Machine-learning estimates, not calculations

formula & theory & ideal work of separation [J/m²] \\
\hline
I-43m Li3NbO4(100) on Pnnm RuP2(101) & ML-estimated r2SCAN+rVV10 & 0.83 \\
film of Ir$_3$Si (110) on YGa$_2$ (0001) & ML-estimated r2SCAN+rVV10 & 4.64 \\